The following values are all machine-learning estimates of the named functional's results, rather than calculations or measurements. Some random noise has been added.

Our estimated DFT (r2SCAN) estimate of the solute segregation energy (energy with the dopant at its preferred interface site less that with it in the semiconductor) for Sb occupying one Ge site at an interface site in the La (fcc)/Ge(110) stack (remark: an idealized interface) is about -1.7 eV.
Estimated bulk-to-interface segregation energy for an interstitial Hf atom in the interfacial region of CaSi/SiGe(001) (remark: an idealized interface) (estimated DFT (r2SCAN)): about -1.1 eV.
For the Ti interstitial at the SiGe(001) face beneath a layer of Ni<sub>2</sub>Si (remark: an idealized interface), the segregation energy expected from estimated DFT (r2SCAN) is -2.3 eV.
According to estimated DFT (r2SCAN), the segregation energy (final minus initial energy as the dopant leaves the semiconductor interior for the best interface site) for the C-on-Si substitution where RuO<sub>2</sub> (rutile type) meets SiGe(110) (remark: an idealized interface) equals -0.7 eV.
Based on estimated DFT (r2SCAN), the segregation energy per dopant atom for one F atom in an interstitial position at an interface site in the Zn/Ge(001) stack (remark: an idealized interface) is estimated at about -1.3 eV.
Applied to the Li interstitial at the interface that SiGe(001) forms with Er<sub>5</sub>Si<sub>3</sub> (remark: an idealized interface), estimated DFT (r2SCAN) gives the interface segregation energy as about -0.7 eV.
Entry for In at a site normally held by Si at the Ru/SiGe(001) interface (remark: an idealized interface): estimated DFT (r2SCAN) segregation energy (best interface site versus semiconductor bulk, negative values favour pile-up) = about -0.9 eV.
With exchange and correlation described by estimated DFT (r2SCAN), the segregation energy (dopant energy at the best interface site minus that inside the semiconductor) for P on a host lattice site at the Ge(001) face beneath a layer of amorphous PrYO<sub>3</sub> (remark: an idealized interface; a learned potential made the glass) is -1.25 eV.
We report the estimated DFT (r2SCAN) dopant segregation energy for the Ta<sub>2</sub>C/Si(001) interface with B occupying one Si site (remark: an idealized interface) as -0.6 eV.
Going by estimated DFT (r2SCAN), the segregation energy (negative when the best interface site is more stable than a site inside the semiconductor) for the Be-on-Si substitution at the boundary between Si(111) and a film of TaCr<sub>2</sub> (remark: an idealized interface) should be -2.42 eV.
Applied to Ti<sub>2</sub>Pd on Si(110) with Na at an interstitial site at the interface (remark: an idealized interface), estimated DFT (r2SCAN) gives the segregation energy (dopant energy at the best interface site minus that inside the semiconductor) as -1.1 eV.
Note that the estimated DFT (r2SCAN) segregation energy per atom (most stable interface position minus a position inside the semiconductor) for the Sc_i defect at the interface of Si(001) with an overlayer of LaC<sub>2</sub> (relaxed from COD 4124622) (remark: an idealized interface) is -1.0 eV.
With estimated DFT (r2SCAN), the bulk-to-interface transfer energy (dopant energy at the best interface site minus that in the semiconductor) for the Mn_i defect at the interface that Si(110) forms with SrSi (remark: an idealized interface) is -1.6 eV.
This section concerns one Li atom in an interstitial position at the boundary between Si(111) and a film of HfIr<sub>3</sub> (remark: an idealized interface), whose segregation energy per dopant atom in estimated DFT (r2SCAN) is -0.6 eV.
For the interface segregation energy (referenced to the dopant inside the semiconductor, negative if the best interface site attracts it) of one Ru atom in an interstitial position where TiIr (relaxed from COD 1523519) meets Si(001) (remark: an idealized interface), estimated DFT (r2SCAN) yields about -2.7 eV.
In the case of an extra N atom between lattice sites placed at the NiGe-on-Si(111) interface (remark: an idealized interface), the energy of segregation (dopant at the optimal interface site minus dopant in the semiconductor) from estimated DFT (r2SCAN) is -1.65 eV.
Using estimated DFT (r2SCAN), we find that the energy of segregation (dopant at the optimal interface site minus dopant in the semiconductor) for Al substituting for Si at the Ta/SiGe(110) interface (remark: an idealized interface) is -1.1 eV.
